intermetallic Hf2RuIr3Mn4 in P-4m2 was studied in ML-DFT-r2SCAN, where its R(550 nm) equals 55.0 %.
K2Mn3Se4 in Ibam was studied in ML-r²SCAN+rVV10 shifted to the HSE06 gap, where its optical birefringence (λ → ∞) equals 0.081.
Within ML-DFT-r2SCAN, intermetallic BaPd4In in Cmcm is found to have a R(650 nm) of 55.7 %.
CaYCuSSe2 in Cmcm was studied in ML-DFT-HSE06, where its estimated band gap with SOC equals 1.90 eV.